Estimated by a model fitted to DFT

estimated r2SCAN+rVV10 gives Rh(110) [Fm3̄m]/Pd₁₆S₇(110) [I4̄3m] a work of separation (WoS) of 3.69 J m⁻².
estimated r2SCAN+rVV10 gives K₂UO₄(001) [I4/mmm]/CuSbS₂(001) [Pnma] a work of separation (WoS) of 0.34 J m⁻².